ML-r²SCAN predicts that cubic LuZn3 (Pm-3m, #221) has a B0 of 83 GPa.
ML-r²SCAN predicts that orthorhombic VNiPd3Pt3S8 (Ccc2, #37) has a B0 of 120 GPa.
ML-r²SCAN gives monoclinic Cs6Ge3Te2Mo2Pb3 (C2/m, #12) a B0 of 12.9 GPa.
ML-r2SCAN+U gives rhombohedral Gd2Mg2O5 (R-3m, #166) a B0 of 135 GPa.